## NaLa3SiS3 (Immm), (112) surface
ML-r2SCAN meta-GGA results
surface formation energy: 0.61 J/m²

## interface between W (110) and LaB6 (111)
ML-r2SCAN+rVV10 results
remark: this method failed a lab check
interface separation energy: 3.27 J/m²

## a-NbSiAlOxNy (Nb:Si:Al = 62:19:19, O:N = 72:28)
ML-r2SCAN meta-GGA results
remark: a learned potential made the glass
dielectric constant κ (static): 18.3

## BiTiOsO6 (R3)
ML-HSE06 hybrid DFT results
estimated VBM–CBM gap: 1.73 eV

## VCo2B4 (Immm), (105) slab
ML-RPBE results
Ead of O using RPBE: -0.60 eV

## a-Al0.64W0.36O2.04
ML-r2SCAN meta-GGA results
remark: a learned potential made the glass
dielectric constant κ (static): 8.5

## SrLa3Al8 (R3m)
ML-r2SCAN meta-GGA results
formation enthalpy: -0.46 eV/atom

## WB2 (0001) on a SnO (001) substrate
ML-r2SCAN+rVV10 with HSE06 band edges results
remark: this method failed a lab check
electron injection barrier: -0.10 eV